These calculated values have been blurred a little, so none is exact.

The entry for a pair made of H in an interstitial position and a P-on-Si substitution in alpha-quartz SiO2 (remark: P_Si–H_i(+2) is lower with its parts further apart) records the approximate DFT-HSE06 metastable double donor level (+2/+1) below E_c as about 3.90 eV.
The approximate DFT-HSE06 functional places the metastable transition level (-4/-5) below E_c for W on Hf's site next to interstitial H in HfZrO4 (Pc, an ordered alloy) (remark: some electrons of W_Hf–H_i(-5) may be the host's own; W_Hf–H_i(-5) may not be converged; the host may rearrange around W_Hf–H_i(-5)) at 0.05 eV.
The approximate DFT-HSE06 metastable donor level (+1/0) below E_c for a pair made of an O-site vacancy and an O-site vacancy in θ-Al2O3 (C2/m) is about 3.0 eV.
The approximate DFT-HSE06 value of the metastable transition level (+4/+3) below E_c for Al on Ga's site next to C on O's site in β-Ga2O3 (C2/m) (remark: Al_Ga–C_O(+4) has rearranged away from the named sites) is about 1.79 eV.
Next is a pair made of a N-on-O substitution and an In-on-Ga substitution in monoclinic Ga2O3, where approximate DFT-HSE06 puts the metastable double donor level (+2/+1) below E_c at 4.2 eV.
In the approximate DFT-HSE06 description of a pair made of a N-on-O substitution and a F-on-O substitution in rutile SnO2, the metastable triple donor level (+3/+2) below E_c is about 2.08 eV.
In approximate DFT-HSE06, the metastable acceptor level (0/-1) below E_c associated with a pair made of S at a substitutional site and N at a substitutional site in cubic diamond (C) (remark: N_C–S_C(-1) has rearranged away from the named sites) is 1.3 eV.
We report the approximate DFT-HSE06 metastable triple acceptor level (-2/-3) below E_c for a pair made of F in an interstitial position and a Mg-on-Si substitution in 4H-SiC as 0.56 eV.
Approximate DFT-HSE06 | a pair made of H in an interstitial position and a Sc-on-Hf substitution in o-HfO2 (Pca21) | metastable acceptor level (0/-1) below E_c | 0.61 eV
In this work, the metastable double acceptor level (-1/-2) below E_c for a pair made of a Ga-on-Mg substitution and a Ga-on-Mg substitution in B1 MgO at the approximate DFT-HSE06 level is 0.6 eV.
Property: metastable acceptor level (0/-1) below E_c; system: a pair made of a Si-on-Y substitution and an Al-on-Y substitution in cubic Y2O3 (Ia-3); approximate DFT-HSE06 value: about 1.08 eV.
If you need the metastable double donor level (+2/+1) below E_c for a pair made of a Si-on-Zr substitution and a C-on-O substitution in monoclinic ZrO2, approximate DFT-HSE06 gives about 1.6 eV.
Going by approximate DFT-HSE06, the metastable triple donor level (+3/+2) below E_c for a pair made of a Ga-on-Zr substitution and a Cl-on-O substitution in monoclinic ZrO2 (P21/c) should be 4.78 eV.
The short answer is that the approximate DFT-HSE06 metastable transition level (+7/+6) below E_c for a N-on-O substitution in ordered Hf0.5Zr0.5O2 (Pc, an ordered alloy) (remark: the host may rearrange around N_O(+7); N_O(+7) may not be converged) is 4.36 eV.
In the case of a pair made of a Sr-on-Hf substitution and a Ba-on-Hf substitution in m-HfO2, the metastable triple acceptor level (-2/-3) below E_c from approximate DFT-HSE06 is about 3.02 eV.
